Machine-learning estimates, not calculations

ML-estimated HSE06 gives Cd on Hf's site next to S on O's site in polar orthorhombic HfO2 (remark: shallow levels aren't counted) a location of ε(+4/+2) above the valence band edge of 1.51 eV.
ML-HSE06 gives Li on Al's site next to interstitial K in sapphire (Al2O3) (remark: shallow levels aren't counted) a transition level for +2/+1 relative to the VBM of 0.34 eV.